These calculated values have been blurred a little, so none is exact

According to approximate HSE06, the Si(Hf)-Y(Hf) complex in monoclinic hafnium dioxide (#14) (remark: some electrons of Si_Hf–Y_Hf(-2) may be the host's own) has a (-1/-2) charge transition level above the VBM of 4.68 eV.